These calculated values have been blurred a little, so none is exact

With approximate HSE06, we obtain for a nearest-neighbor pair of phosphorus replacing a silicon atom and gold in place of one silicon atom in diamond cubic Si a +1/0 charge-state transition energy above the VBM of 0.29 eV.
Calculations on Sr substituting for Hf immediately neighbouring an extra H atom between lattice sites in monoclinic HfO2 (P21/c) with approximate HSE06 yield a binding energy (positive if they attract) (Sr_Hf(-2) + H_i(-1) → Sr_Hf–H_i(-3)) of -0.11 eV.
Calculations on the C_Al-Ti_Al pair in α-Al2O3 with approximate HSE06 (remark: C_Al–Ti_Al(-4) has rearranged away from the named sites; the host may rearrange around C_Al–Ti_Al(-4); the host may rearrange around C_Al(-3)) yield a binding energy (positive if they attract) (C_Al(-3) + Ti_Al(-1) → C_Al–Ti_Al(-4)) of 1.21 eV.
With approximate HSE06, we obtain for a nearest-neighbor pair of the N vacancy and Si replacing a Ga atom in α-GaN a location of ε(+1/0) above the valence band edge of 2.87 eV.
Calculations on Ta in interstitial configuration, q = +5 in GeO2 (P42/mnm) (rutile) with approximate r2SCAN (remark: r2SCAN's barrier changed by -0.85 eV from the smaller supercell to the larger, so it may not be converged in the cell's size; In r2SCAN a form with the displaced host atom further from the guest, or the host further rearranged, lies up to 0.8 eV below the lowest compact form) yield a migration barrier (in all three dimensions) of 2.41 eV.
With approximate r2SCAN, we obtain for mobile interstitial H [-1] in HfZrO4 (ordered ferroelectric) an activation energy for migration (along [0 0 1]) of 0.69 eV.